Task: estimate the ML-r²SCAN+rVV10 result for GeTe(11-20) [R3m] grown on BAs(110) [F-43m] (remark: this method failed a lab check).
Answer: work of separation 1.0 J/m²

Task: estimate the ML-r²SCAN+rVV10 result for TmMg(100) [Pm-3m] grown on PdCoO2(0001) [R-3m], coincidence cell 2 (remark: this method failed a lab check).
Answer: work of separation 6.1 J/m²

Q: What does ML-r²SCAN+rVV10 give for TiN(100) [Fm-3m] grown on BaSnO3(110) [Pm-3m] (remark: this method failed a lab check)?
A: The work of separation is 1.8 J/m².

Task: estimate the ML-r²SCAN+rVV10 result for SnSe(010) [Cmcm] grown on GeO2(10-11) [P3121] (remark: this method failed a lab check).
Answer: work of separation 0.9 J/m²

Task: estimate the ML-r²SCAN+rVV10 result for RuAl(100) [Pm-3m] grown on AlN(11-20) [P63mc] (remark: this method failed a lab check).
Answer: work of separation 3.3 J/m²

Task: estimate the ML-r²SCAN+rVV10 result for MoP(10-10) [P-6m2] grown on Cu(110) [Fm-3m], coincidence cell 2 (remark: this method failed a lab check).
Answer: work of separation 2.9 J/m²

Task: estimate the ML-r²SCAN+rVV10 result for Na2O(111) [Fm-3m] grown on ZnAl2S4(110) [Fd-3m] (remark: this method failed a lab check).
Answer: work of separation 0.5 J/m²

Task: estimate the ML-r²SCAN+rVV10 result for Fm-3m Co2MnSn(100) on P4/mcc TaTe4(100) (remark: this method failed a lab check).
Answer: work of separation 1.9 J/m²

Task: estimate the ML-r²SCAN+rVV10 result for F-43m ZnS(100) on I-42d CuBSe2(101) (remark: this method failed a lab check).
Answer: work of separation 1.0 J/m²

Task: estimate the ML-r²SCAN+rVV10 result for RbDyO2(10-14) [R-3m] grown on LaYO3(100) [Pnma] (remark: this method failed a lab check).
Answer: work of separation 1.0 J/m²

Task: estimate the ML-r²SCAN+rVV10 result for ZnS(100) [F-43m] grown on GaAs(100) [F-43m], coincidence cell 2 (remark: this method failed a lab check).
Answer: work of separation 2.5 J/m²

Task: estimate the ML-r²SCAN+rVV10 result for Ni(110) [Fm-3m] grown on AgAlSe2(101) [I-42d] (remark: this method failed a lab check).
Answer: work of separation 2.0 J/m²